Machine-learning estimates, not calculations

Calculations on Cu(i) with charge 0 in ZnTe (F-43m) (zinc-blende) with ML-predicted r2SCAN yield a migration barrier of 0.3 eV.

With ML-r2SCAN, we obtain for Re_Hf bound to a nearest-neighbour Hf vacancy in charge state -3 in HfO2 (Pca21) (polar orthorhombic) a hopping barrier for long-range diffusion of 3.09 eV.

Calculations on C-site W with an adjacent C vacancy [-2] in SiC (3C) with ML-predicted HSE06 yield a rate-limiting migration barrier of 4.8 eV.

With ML-estimated HSE06, we obtain for mobile interstitial S in charge state -2 in zinc-blende CdTe a hopping barrier for long-range diffusion of 1.08 eV.

With ML-estimated r2SCAN, we obtain for Ga interstitial carrying total charge +1 in zinc-blende AlAs an energy barrier for diffusion (excluding formation) of 1.16 eV.

Calculations on the -1 state of vacancy-mediated N_O (V_O partner) in GeO2 (rutile) with surrogate r2SCAN yield a migration barrier of 3.63 eV.

With surrogate r2SCAN, we obtain for Ga hopping via vacancies in NiSi (Pnma) (orthorhombic, on Ni's site, paired with a vacancy of Ni) a long-range migration barrier of 2.45 eV.

With surrogate r2SCAN, we obtain for Hf atom at an interstitial site, q = +2 in Si (Fd-3m) (diamond-cubic) a migration barrier of 1.97 eV.

Calculations on substitutional Cd on the Ga sublattice diffusing with a Ga vacancy with charge +2 in GaSb (F-43m) (zinc-blende) with estimated r2SCAN yield a migration barrier of 1.62 eV.

With ML-estimated HSE06, we obtain for As_O with a neighbouring V_O with charge -1 in θ-Al2O3 a migration energy of 4.32 eV.

Calculations on mobile interstitial Br in charge state +1 in α-quartz SiO2 with ML-predicted HSE06 yield a long-range migration barrier of 0.56 eV.

With surrogate r2SCAN, we obtain for mobile interstitial C in the -2 charge state in ZnSe (F-43m) (zinc-blende) a migration barrier of 1.12 eV.